Estimates from a network trained on simulations for materials that may not exist (not calculations)

Mn6Si3Sb9Ir16Au2 (Cm)
functional: ML-r2SCAN
elastic anisotropy index Aᵁ: 0.47

Ta7Mo12B20 (P-6m2)
functional: ML-r2SCAN
volume per atom: 10.4 Å^3/atom

LiAc3Ti2O9 (P-3m1), at 300 K
functional: ML-r²SCAN+U
lattice heat conductivity: 2.61 W/m·K

SrGe₂Zn₂ (I4/mmm)
functional: ML-r2SCAN
minimum unscreened ħω_p over polarizations: 3.47 eV

amorphous Si₀.₇₇Li₀.₁₇Y₀.₀₆Ox
functional: ML-r²SCAN+rVV10
remark: a learned potential made the glass
average bond length: 1.731 Å

Be₃ZnPo₄ (P3m1)
functional: ML-r²SCAN+rVV10 shifted to the HSE06 gap
ideal solar cell efficiency η (thickness L = 0.5 μm, direct absorption): 21.2 %

TiGaSiPd₃Pt₆ (Pm3̄m)
functional: ML-r2SCAN
reflectivity at 633 nm: 62.0 %

CaFeCuO₆ (C2)
functional: ML-r2SCAN
μ_0M_s: 0.016 T

Ba₂Ca₃Cu₂ (Cmmm)
functional: ML-r2SCAN
plasma frequency along the direction where it is highest: 3.07 eV

ScW₂Ga (P6₃/mmc)
functional: ML-r2SCAN
daylight transmittance of a 10 nm film: 21.4 %

Sr₂Cu₂OS₅ (C2/m)
functional: ML-r²SCAN shifted to the HSE06 gap
threshold energy for direct absorption of 10 per micrometer: 2.33 eV

Zr₃Sc₃Sn₆Pd₅Au₃ (R3m)
functional: ML-r2SCAN
volume per atom: 21.0 Å^3/atom

Si(111) with a Mg₃La overlayer, with In segregation
functional: ML-r²SCAN with HSE06 band edges
remark: this method failed a lab check
ΦBp: 0.71 eV

Nb4MoCr5 (P4/mmm)
functional: ML-r2SCAN
interband ε2 at 5 eV: 15.4

NdPtAu (P6₃mc)
functional: ML-r2SCAN
total DOS at the Fermi energy calculated with SOC: 0.459 per eV per atom

ordered SrMg₀.₂₅Zn₀.₇₅ (Pmm2)
functional: ML-r2SCAN
bulk modulus under hydrostatic loading: 23 GPa